Estimates from a network trained on simulations

ML-r2SCAN+U gives the neutral Va_Cr defect in WCrO3 (P2_1/c, monoclinic) (under chromium-rich conditions) a formation energy of 1.51 eV.
ML-r2SCAN gives the neutral Va_O defect in NbVO5 (P-1, triclinic) (under oxygen-rich conditions) a formation energy of 2.99 eV.
ML-r2SCAN gives the neutral Va_Cu defect in CuGeAsSe (Pmn2_1, orthorhombic) (under copper-rich conditions) a formation energy of 0.32 eV.
ML-r2SCAN predicts that a neutral Ra vacancy in Ra5Sb2S2 (Cmce) (Ra-rich) has a formation energy of 2.87 eV.
ML-r2SCAN gives the neutral Va_Cr defect in Cr4Ti2Si5 (Ibam, orthorhombic) (under chromium-rich conditions) a formation energy of 1.53 eV.
ML-r2SCAN gives the neutral Va_Zr defect in NiZrGe (I4/mmm, tetragonal) (under zirconium-rich conditions) a formation energy of 4.30 eV.
ML-r2SCAN gives the neutral Va_S defect in Sc2La3S7 (Cm, monoclinic) (under sulfur-rich conditions) a formation energy of 4.22 eV.
ML-r2SCAN gives the neutral Va_O defect in NbYTlO2 (Cm, monoclinic) (under oxygen-rich conditions) a formation energy of 6.01 eV.
ML-r2SCAN gives the neutral Va_Ru defect in Ru3TaP2 (Pmc2_1, orthorhombic) (under ruthenium-rich conditions) a formation energy of 0.83 eV.
ML-r2SCAN predicts that a neutral Se vacancy in NbSe2 (P-6m2) (Se-rich) has a formation energy of 2.58 eV.
ML-r2SCAN gives a neutral O vacancy in Sr6I7O21 (R-3) (O-rich) a formation energy of 0.90 eV.
ML-r2SCAN gives the neutral Va_Ca defect in calcium manganite (R3c, rhombohedral) (under calcium-rich conditions) a formation energy of 9.88 eV.
ML-r2SCAN predicts that the neutral Va_Sn defect in InHgSnP3 (Cm, monoclinic) (under tin-rich conditions) has a formation energy of 2.12 eV.
ML-r2SCAN predicts that the neutral Va_Ni defect in Ni3La (Pm-3m, cubic) (under nickel-rich conditions) has a formation energy of -0.21 eV.
ML-r2SCAN+rVV10 predicts that the neutral Va_Te defect in SnCdAg2Te4 (I-4, tetragonal) (under tellurium-rich conditions) has a formation energy of 1.66 eV.
ML-r2SCAN gives the neutral Va_Ni defect in Ni3Hf (P-6m2, hexagonal) (under nickel-rich conditions) a formation energy of 1.35 eV.
ML-r2SCAN predicts that the neutral Va_V defect in VGdBa2O6 (C2/m, monoclinic) (under vanadium-rich conditions) has a formation energy of 13.37 eV.
ML-r2SCAN gives the neutral Va_Ba defect in CdCa16Ba7Br48 (Cm, monoclinic) (under barium-rich conditions) a formation energy of 9.44 eV.
ML-r2SCAN gives a neutral Y vacancy in RbYBe2F8 (C2/m) (Y-rich) a formation energy of 16.49 eV.
ML-r2SCAN gives a neutral Ga vacancy in ThMg3GaSn (I4) (Ga-rich) a formation energy of 1.70 eV.
ML-r2SCAN predicts that the neutral Va_In defect in InZn2Ca5 (I4/mcm, tetragonal) (under indium-rich conditions) has a formation energy of 2.07 eV.
ML-r2SCAN gives the neutral Va_Rh defect in RhLaCaGe2 (C2/m, monoclinic) (under rhodium-rich conditions) a formation energy of 1.87 eV.
ML-r2SCAN+rVV10 gives the neutral Va_Te defect in silicon telluride (P6_3/mmc, hexagonal) (under tellurium-rich conditions) a formation energy of 0.90 eV.
ML-r2SCAN predicts that the neutral Va_Mn defect in manganese disulfide (I4_1/amd, tetragonal) (under manganese-rich conditions) has a formation energy of 4.19 eV.